Q: What does ML-r²SCAN+rVV10 shifted to the HSE06 gap give for BAsO3Se (P1)?
A: The α_direct at λ = 589 nm is 0.0 per μm.